## Na₆CdSn₂ (space group C2/m, no. 12)
ML-r2SCAN meta-GGA results
predicted band gap: 0.00 eV

## Ca₂Cr₇Bi₃Mo₆PdRh₄ (space group Cm, no. 8)
ML-r2SCAN meta-GGA results
energy of formation: -0.06 eV/atom

## Ni₄OsTa₃Te₄ (space group P2/m, no. 10)
ML-r2SCAN+rVV10 results
shear modulus: 29.4 GPa

## MgZrAu (space group P-6m2), (10-11) surface
ML-RPBE results
adsorption energy of H by RPBE: -0.63 eV

## Sr₃V₅O₁₂ (space group I4₁/acd, no. 142)
ML-r2SCAN+U results
remark: without LO-TO splitting
top optical phonon: 797 cm-1

## WO(P₂O₇) (space group C2/m, no. 12), Ta_W center
ML-DD-RSH-CAM results
remark: further charges may be stable
transition level above valence band (0/-1): 2.53 eV

## wurtz-stannite Li₂CdSiS₄, Li_Cd center
ML-r2SCAN with HSE06 band edges results
remark: further charges may be stable
transition level above valence band (0/-1): 0.90 eV

## β-Al₀.₇₅In₀.₅Ga₀.₇₅O₃–β-Al₁.₂₅In₀.₂₅Ga₀.₅O₃ heterointerface grown on β-Al₁.₂₅In₀.₅Ga₀.₂₅O₃(010)
an ML model of a dielectric-dependent hybrid with spin–orbit coupling results
remark: this method failed a lab check
electron barrier from the first layer into the second: 0.77 eV

## I4/mmm PbF4(001) on I41/a HfGeO4(001)
ML-r2SCAN+rVV10 results
remark: this method failed a lab check
work of separation: 0.75 J/m²

## Ca₂YNb₂VO₁₁ (space group P2₁/c, no. 14)
ML-r2SCAN meta-GGA results
static permittivity: 37.2

## TlCaSeCl (space group R3m)
ML-HSE06 hybrid DFT results
predicted band gap: 3.08 eV

## Ca₂LaW₂O₈(AsO₄) (space group I4₁/a, no. 88)
ML-HSE06 with spin-orbit coupling where it matters, over all directions results
mean electron mass: 2.9 m_e

## zinc titanium oxide glass (Zn₀.₉₁Ti₀.₀₉O₁.₀₉)
ML-r2SCAN+rVV10 results
remark: a learned potential made the glass
Young's modulus: 90 GPa

## amorphous Si48Ta38Ti14 oxide
ML-r2SCAN meta-GGA results
remark: a learned potential made the glass
formation energy: -2.93 eV/atom

## BaGaSnH (space group P3m1, no. 156), Dy_Ba center
ML-r2SCAN with HSE06 band edges results
remark: further charges may be stable; 4f levels left out
transition level above valence band (+1/0): 0.80 eV

## NaMn₃V₄O₁₂ (110) (space group C2/m, no. 12)
ML-r2SCAN+U results
surface energy: 1.23 J/m2